Surrogate-model predictions for known or invented materials.

At the ML-r2SCAN+rVV10 level, C10H15Cl2B3Zn in P-1 shows a ΔE_f of -0.2 eV/atom.